Rough figures, taken from calculations and perturbed at random

## monoclinic InGaZnO4 (space group No. 10), (Ga_{Zn}–N_{O}) defect complex, an ordered alloy
approximate HSE06 results
binding energy (positive if they attract) (Ga_Zn(+1) + N_O(0) → Ga_Zn–N_O(+1)): -0.06 eV

## wurtzite GaN, (v_{N}–H_{i}) defect complex
approximate HSE06 results
binding energy (positive if they attract) (v_N(+1) + H_i(-1) → v_N–H_i(0)): 2.09 eV

## C (space group Fd-3m), Sn on C's site next to interstitial H
approximate HSE06 results
binding energy (positive if they attract) (Fermi level at the conduction band's bottom): -0.23 eV

## cubic Y2O3 (space group Ia-3), N on O's site next to a vacancy of O
approximate HSE06 results
binding energy (positive if they attract) (N_O(-1) + v_O(0) → N_O–v_O(-1)): 0.14 eV

## bixbyite In2O3, (C_{O}–Mo_{In}) defect complex
approximate HSE06 results
remark: a level of C_O–Mo_In may be missing
binding energy (positive if they attract) (between neutral defects): 1.59 eV

## o-HfO2 (space group No. 29), (Mg_{Hf}–Ta_{Hf}) defect complex
approximate HSE06 results
remark: the host may rearrange around Mg_Hf–Ta_Hf(+2); a lower state of Mg_Hf–Ta_Hf(+2) may be missing; the host may rearrange around Mg_Hf(+1)
binding energy (positive if they attract) (Mg_Hf(+1) + Ta_Hf(+1) → Mg_Hf–Ta_Hf(+2)): 0.5 eV

## Si-I, (v_{Si}–O_{i}) defect complex
approximate HSE06 results
binding energy (positive if they attract) (Fermi level at the valence band's top): 1.7 eV

## CuAu-I ordered InGaAs2 (space group No. 115), (Sn_{In}–H_{i}) defect complex, an ordered alloy
approximate HSE06 results
binding energy (positive if they attract) (Fermi level at mid-gap): -0.42 eV

## zincite (ZnO), (Li_{Zn}–N_{O}) defect complex
approximate HSE06 results
remark: the host may rearrange around Li_Zn–N_O(+4); a level of Li_Zn(0) may be missing; Li_Zn probably holds its hole too weakly here; the host may rearrange around N_O(+3)
binding energy (positive if they attract) (Li_Zn(0) + N_O(+3) + h⁺ → Li_Zn–N_O(+4)): 2.89 eV

## monoclinic ZrO2, (Hf_{Zr}–Nb_{Zr}) defect complex
approximate HSE06 results
binding energy (positive if they attract) (Hf_Zr(0) + Nb_Zr(-1) → Hf_Zr–Nb_Zr(-1)): -0.18 eV

## alpha-quartz SiO2 (space group No. 154), (B_{Si}–C_{O}) defect complex
approximate HSE06 results
binding energy (positive if they attract) (B_Si(0) + C_O(0) → B_Si–C_O(0)): 3.82 eV

## alpha-SnO (space group P4/nmm), Ga on Sn's site next to interstitial H
approximate HSE06 results
binding energy (positive if they attract) (between neutral defects): 2.22 eV

## w-AlN, (Si_{Al}–Si_{Al}) defect complex
approximate HSE06 results
binding energy (positive if they attract) (Fermi level at mid-gap): -0.43 eV

## α-Al2O3 (space group No. 167), (Ca_{Al}–H_{i}) defect complex
approximate HSE06 results
binding energy (positive if they attract) (Ca_Al(+1) + H_i(+1) → Ca_Al–H_i(+2)): 0.32 eV

## sinoite (Si2N2O), (N_{O}–N_{O}) defect complex
approximate HSE06 results
binding energy (positive if they attract) (between neutral defects): 0.91 eV

## monoclinic HfZrO4 (space group No. 7), (Al_{Zr}–Ta_{Hf}) defect complex, an ordered alloy
approximate HSE06 results
binding energy (positive if they attract) (between neutral defects): 3.82 eV

## zircon-type HfSiO4, (Si_{Hf}–H_{i}) defect complex
approximate HSE06 results
binding energy (positive if they attract) (Si_Hf(+1) + H_i(+1) → Si_Hf–H_i(+2)): 0.63 eV

## h-BN (space group P63/mmc), Be on B's site next to C on N's site
approximate HSE06 results
binding energy (positive if they attract) (between neutral defects): 0.43 eV

## cubic ZnTe (space group No. 216), (P_{Te}–P_{Te}) defect complex
approximate HSE06 results
binding energy (positive if they attract) (P_Te(-1) + P_Te(-1) → P_Te–P_Te(-2)): 0.05 eV

## Ge-I, (C_{Ge}–F_{i}) defect complex
approximate HSE06 results
binding energy (positive if they attract) (C_Ge(0) + F_i(+1) → C_Ge–F_i(+1)): 0.24 eV

## rhombohedral perovskite LaAlO3, (F_{O}–H_{i}) defect complex
approximate HSE06 results
binding energy (positive if they attract) (between neutral defects): 2.94 eV

## 2H-WSe2 (space group No. 194), (Re_{W}–H_{i}) defect complex
approximate HSE06 results
remark: the donor level of Re_W is probably too deep
binding energy (positive if they attract) (Fermi level at mid-gap): -0.18 eV

## periclase (MgO), (Ga_{Mg}–Sc_{Mg}) defect complex
approximate HSE06 results
binding energy (positive if they attract) (Ga_Mg(+1) + Sc_Mg(+1) → Ga_Mg–Sc_Mg(+2)): -0.3 eV

## ZrSiO4 (space group I41/amd), P on Si's site next to a vacancy of O
approximate HSE06 results
binding energy (positive if they attract) (between neutral defects): 1.39 eV